Surrogate-model predictions

GaP, P-site N with an adjacent P vacancy, q = -3, zinc-blende by surrogate HSE06 → migration enthalpy 2.67 eV